Neural-network predictions for possibly hypothetical materials (not calculations):

ML-r²SCAN with HSE06's shift predicts that amorphous S29Si27Te44 (remark: a learned potential made the glass; this method failed a lab check) has an estimated Tauc band gap of 1.28 eV.

ML-r²SCANh gives Pt20Er27S6 (Immm) (remark: 4f levels left out) an estimated VBM–CBM gap of 0.00 eV.

ML-r²SCAN+rVV10 with HSE06 band edges gives hexagonal Zr(0001) deposited on orthorhombic SrN6(011) (remark: this method failed a lab check) an n-type Schottky barrier height of 1.30 eV.

ML-r²SCAN predicts that TaBO4 (I41/amd) has an average LTC at 300 K excluding isotope scattering, from r2SCAN Boltzmann transport calculations of 44 W/(m K).